formula, method, remark, density ρ [g cm⁻³]
"non-crystalline Y-Zr-O-N (cation ratio Y:Zr = 57:43, N/(N+O) = 0.12)", ML-r²SCAN+rVV10, a learned potential made the glass, 5.25
non-crystalline Ta₀.₄₆P₀.₃₃Zn₀.₂₁Ox, ML-r²SCAN+rVV10, a learned potential made the glass, 5.49
non-crystalline Al₀.₅₄Y₀.₂₇Zr₀.₁La₀.₀₉Ox, ML-r²SCAN+rVV10, a learned potential made the glass, 4.37
"non-crystalline Zn-Si-Sr-O-N (cation ratio Zn:Si:Sr = 43:31:26, N/(N+O) = 0.26)", ML-r²SCAN+rVV10, a learned potential made the glass, 4.29
amorphous Si67Al26Ge7 oxynitride with 22% N, ML-r²SCAN+rVV10, a learned potential made the glass, 2.75
amorphous Ti66Hf18Al16 oxide, ML-r²SCAN+rVV10, a learned potential made the glass, 4.98
amorphous Co68Nb32 oxide, ML-r²SCAN+rVV10, a learned potential made the glass, 5.10
"a-Fe–Mg–B (81 at.% Fe, 3 at.% Mg and 16 at.% B)", ML-r2SCAN, a learned potential made the glass, 7.17